Estimates, from a fitted model

For each compound: ML-estimated band gap [electronvolts]; ML-estimated formation enthalpy [eV/atom]; ML-estimated coefficient of thermal conductivity [W/(m K)]; ML-estimated Debye temperature [kelvin]; ML-estimated linear thermal expansion coefficient [10⁻⁶/K]
CaTeSO | 1.72 -1.55 2.97 237 16.5
Sr4LiTa3O12 | 4.49 -3.26 1.99 397 10.8
Cs0.03Rb0.97GdS2 | 3.81 -2.11 2.05 253 15.5
Fe2S4O11 | 3.23 -1.42 2.93 334 14.9
H4Sr2.2Ba0.8C4Cl4O4 | 5.56 -1.62 1.17 275 22.8
In1.05Sb0.95Te0.3 | 0.35 -0.20 2.27 186 9.4
CsNb3Co2O10 | 2.40 -2.44 1.70 354 9.3
CsIn(GeTe3)2 | 1.02 -0.42 0.500 138 18.0
BaCeCoO3 | 1.49 -2.77 1.91 330 11.4
GePbSe3 | 1.56 -0.41 0.64 165 12.7
Hg1.2Mg0.8GeSe4 | 1.76 -0.56 0.67 187 9.4
BaZr0.97Fe0.03O3 | 3.75 -3.64 6.1 534 7.2
YTaZn2Fe2S8 | 1.13 -1.14 1.45 306 9.5
KBiS6 | 1.74 -0.45 0.86 194 22.5
RbSn0.1Ge0.9Cl3 | 3.40 -1.49 0.51 161 32.4
Tl4CoSe3 | 0.82 -0.34 0.63 116 21.7
Rb2HgSe2 | 2.63 -0.97 0.69 130 27.6
BiVNi0.3Fe0.7O5 | 1.76 -1.86 1.72 348 7.9
orthorhombic K2O2Zn (Ibam, orthorhombic) | 3.74 -1.60 2.47 315 21.6
RbBiTe2 | 0.58 -0.61 0.68 157 22.3
Cs2SI6 | 1.59 -0.74 0.52 105 42.0
Mg2NBr | 3.70 -1.28 4.70 454 15.3
Cu3As0.91Sb0.09S4 | 1.26 -0.24 2.89 328 10.4
Zn0.38Cd0.62S | 2.77 -0.86 5.4 253 5.4
Tm3MgAlS7 (P63) | 3.01 -2.02 1.22 305 10.8
La2Mg0.97Zn0.03IrO6 | 0.82 -2.81 3.30 397 9.3
monoclinic Zn3Ga2Se6 (C2, monoclinic) | 2.41 -0.81 3.89 252 9.1
KGe2Se3.8Te0.2 | 1.90 -0.61 0.80 165 22.6
LaCuSeN | 1.22 -1.21 3.23 297 12.3
DyZnAsS | 1.54 -1.37 2.49 288 11.0
Gd4GaAsS9 | 2.42 -1.73 0.92 279 12.1